Estimates, from a fitted model

For each compound: ML-estimated bandgap [electronvolts]; ML-estimated Debye temperature [kelvin]
Ti0.2Sn0.8O2 = 3.7 581
ScAl0.4Ga0.6O3 = 5.6 649
Ag11Bi3S14Se2Sn3 = 1.3 171
orthorhombic NaYb1.34Sb0.66O4 [Pnma, No. 62] = 3.8 418
TaCsS6 = 2.1 171
Ca3Si0.6Ge0.4O = 0.8 448
LiFe3(LaO3)4 = 1.8 444
Rb3Cu8O6 = 2.1 196